Q: What does ML-HSE06 hybrid DFT give for YScAl$_{2}$Bi$_{2}$Rh$_{2}$O$_{12}$ (space group P$\bar{1}$)?
A: The electronic contribution to the dielectric constant is 5.3.